Output of a DFT surrogate for materials that may not exist.

When AgMnPu3Rb9F25 [#14] is calculated with ML-r2SCAN+U and PBEsol+U, the electronic permittivity is 2.42. We ran ML-r2SCAN+rVV10 on Sc4SnSbSe2 [P2/m] and found that its shear modulus is 45.8 GPa. We ran ML-r²SCAN on melt-quenched amorphous Mg–Al–Si–O (27 at.% Mg, 15.7 at.% Al, 2.2 at.% Si and 55.1 at.% O) (remark: a learned potential made the glass) and found that its predicted gap with tail states is 3.63 eV. When amorphous Ge78Sc22 oxynitride with 28% N is calculated with ML-HSE (remark: a learned potential made the glass), the predicted gap with tail states is 3.73 eV.